Machine-learning estimates, not calculations

{"formula": "SiC", "sg": "F-43m", "case": "diffusion of silicon-site tungsten via silicon vacancies, 3C, charge state 0", "xc": "ML-DFT (r2SCAN)", "migration barrier [eV]": 5.41}
{"formula": "Si", "case": "interstitial nickel diffusion, charge state +1", "xc": "ML-estimated DFT (r2SCAN)", "migration barrier [eV]": 0.16}
{"formula": "WSe2", "sg": "P63/mmc", "case": "interstitial vanadium diffusion, bulk 2H, charge state +1", "xc": "surrogate hybrid DFT (HSE06)", "migration barrier [eV]": 1.16}
{"formula": "MoS2", "sg": "P63/mmc", "case": "interstitial chlorine diffusion, bulk 2H, charge state +1", "xc": "ML-hybrid DFT (HSE06)", "migration barrier [eV]": 0.77}
{"formula": "BAs", "sg": "F-43m", "case": "interstitial manganese diffusion, zinc-blende, charge state +3", "xc": "ML-predicted hybrid DFT (HSE06)", "migration barrier [eV]": 2.1}
{"formula": "La2O3", "sg": "P-3m1", "case": "diffusion of oxygen-site chlorine via oxygen vacancies, hexagonal, charge state +1", "xc": "estimated hybrid DFT (HSE06)", "migration barrier [eV]": 2.63}
{"formula": "C", "sg": "Fd-3m", "case": "interstitial zinc diffusion, diamond-cubic, charge state 0", "xc": "surrogate DFT (r2SCAN)", "migration barrier [eV]": 2.17}
{"formula": "SnO2", "sg": "P42/mnm", "case": "Fe migration by the interstitial mechanism, rutile, charge +4", "xc": "surrogate hybrid DFT (HSE06)", "migration barrier [eV]": 1.31}